# Learned estimates of DFT results for known or invented materials (not calculations)

At the ML-HSE06 level, Sr4Zn2Hf3O10S2 in P21/c shows a predicted E_gap of 4.12 eV.
At the ML-HSE06 level, CuSiAsS in #160 shows a predicted E_gap of 0.97 eV.
According to ML-G0W0 with spin-orbit coupling, Dy3NS3 in #1 (remark: 4f levels left out) has a predicted E_gap of 3.15 eV.
At the ML-HSE06 level, Cd2Ga2S5 in #107 shows a predicted E_gap of 2.64 eV.
At the ML-GW (G0W0@r2SCAN) level, CsKO in #129 shows a predicted E_gap of 3.51 eV.
According to ML-HSE06, Y2MnO5 in C2/m has a predicted E_gap of 3.39 eV.
At the ML-HSE06 level, Ga2Te5 in #9 shows a predicted E_gap of 1.31 eV.
According to ML-DD-r2SCANH with spin-orbit coupling, In3AlP4 in #215 has a predicted E_gap of 2.15 eV.
According to ML-HSE06, Ge7TiF32 in #217 has a predicted E_gap of 6.97 eV.
According to ML-HSE06, C8H7KO2S in #14 has a predicted E_gap of 3.88 eV.
According to ML-HSE06, K2TiI2Cl4 in #139 has a predicted E_gap of 2.21 eV.
According to ML-DD-RSH-CAM, BeGa4Te7 in #12 has a predicted E_gap of 1.21 eV.
At the ML-HSE06 level, CaCdBa(SO4)F4 in I-4m2 shows a predicted E_gap of 5.88 eV.
At the ML-HSEsol level, K3NbO3S in P21/m shows a predicted E_gap of 4.76 eV.
According to ML-HSE06, MnTiSnO6 in #102 has a predicted E_gap of 2.52 eV.
At the ML-HSE06 level, KPF6 in #148 shows a predicted E_gap of 10.02 eV.
According to ML-HSE06, Cr2WMo2O12 in #60 has a predicted E_gap of 4.02 eV.
According to ML-HSE06, Na3MgSc3Zn2TeS8 in #7 has a predicted E_gap of 2.17 eV.
According to ML-HSE06, Ba2SrAl2N4 in #33 has a predicted E_gap of 2.73 eV.
According to ML-HSE06, Rb6FeH8 in #225 has a predicted E_gap of 2.51 eV.
At the ML-HSE06 level, Ca8P5Se in I-4 shows a predicted E_gap of 0.00 eV.
According to ML-G0W0 with spin-orbit coupling, Tl2ZnI4 in #5 has a predicted E_gap of 3.84 eV.
According to ML-HSE06, Hf3Cd6B2O15 in #14 has a predicted E_gap of 3.37 eV.
According to ML-HSE06, MgAg6Cd in #225 has a predicted E_gap of 0.00 eV.